Rough figures, taken from calculations and perturbed at random.

For the hole barrier from TcP3 into BiTaO4 for the orthorhombic TcP3 (100)/α-BiTaO4 (110) heterojunction, the approximate r2SCAN+rVV10 with HSE06 band edges value is 2.01 eV.
With approximate r2SCAN+rVV10 with HSE06 band edges, the hole barrier from SrZrO3 into ZrO2 for the cubic SrZrO3 (110)/cubic ZrO2 (110) heterojunction is -0.08 eV.
If approximate r2SCAN+rVV10 with HSE06 band edges is used for the tetragonal AgYTe2 (100)/M'-GdTaO4 (11-1) heterojunction (remark: 4f levels left out), the resulting hole barrier from AgYTe2 into GdTaO4 is 3.2 eV.
Evaluating the hole barrier from LaRhO3 into BiFeO3 for the perovskite LaRhO3 (100)/rhombohedral BiFeO3 (11-20) heterojunction with approximate r2SCAN+rVV10 with HSE06 band edges gives about 1.1 eV.
Going by approximate r2SCAN+rVV10 with HSE06 band edges, the hole barrier from CaZrO3 into CuInSe2 for the orthorhombic CaZrO3 (001)/tetragonal CuInSe2 (110) heterojunction should be about -2.63 eV.
Approximate r2SCAN+rVV10 with HSE06 band edges predicts the hole barrier from InSb into Bi2Al4O9 for the cubic InSb (110)/mullite-type Bi2Al4O9 (010) heterojunction to be about 2.6 eV.
Method: approximate r2SCAN+rVV10 with HSE06 band edges; property: hole barrier from LiO into InGaSb2; structure: the hexagonal LiO (10-12)/tetragonal InGaSb2 (112) [zincblende (110)] heterojunction; value: about -2.67 eV.
In the case of Ia-3 Y2O3(110) on F-43m InAs(110), the hole barrier from Y2O3 into InAs from approximate r2SCAN+rVV10 with HSE06 band edges is -2.26 eV.
Next is the orthorhombic RuP2 (101)/rhombohedral LaCuO2 (01-12) heterojunction, where approximate r2SCAN+rVV10 with HSE06 band edges puts the hole barrier from RuP2 into LaCuO2 at 2.0 eV.
For reference, the approximate r2SCAN+rVV10 with HSE06 band edges hole barrier from BP into BN for the cubic BP (111)B/hexagonal BN (0001) heterojunction is 1.04 eV.
